# ML estimates for possibly hypothetical materials (not calculations)

Calculations on PdSn2S6 (space group P-1, No. 2) (T = 300 K) with ML-r2SCAN+rVV10 yield a frequency below which phonons contribute 90% of κL of 119 cm⁻¹.

With ML-DFT (r2SCAN), we obtain for V7Cr7Sn46PdAu (space group C2/m, No. 12) a volume scaling exponent of the magnetic moment of 1.49.

With ML-DFT (r2SCAN), we obtain for Mg8Al7In4Ga8FeO38 (space group P-1, No. 2) a volume of 10.4 Å3/atom.

Calculations on C16H12Cl2O4 (space group P-1, No. 2) with ML-DFT (r2SCAN) yield a highest LO phonon frequency at Γ of 3301 cm⁻¹.